Estimates from a network trained on simulations for possibly hypothetical materials:

According to ML-r2SCAN+rVV10, a-Hf-Si-Y-O (cation ratio Hf:Si:Y = 50:29:21) (remark: a learned potential made the glass) has a Young's modulus of elasticity of 114 GPa.